Learned estimates of DFT results for materials that may not exist (not first-principles results):

Al$_{4}$B$_{18}$Ga$_{2}$GeSc$_{6}$ (space group I4/mmm) was studied in ML-r2SCAN meta-GGA, where its reflectance (550 nm) equals 49 %.
Within ML-r2SCAN meta-GGA, IrSn$_{2}$Y (space group Cmcm) is found to have a mean sound speed of 2.2 km/s.
Mo$_{10}$Ni$_{3}$Pb$_{5}$Ta$_{18}$ (space group C2) was studied in ML-r2SCAN meta-GGA, where its longitudinal sound speed equals 4.4 km/s.
Within ML-r2SCAN meta-GGA, BaMg6In4 (space group P-6m2) is found to have a rms Fermi velocity of 6.7 ×10⁵ m/s.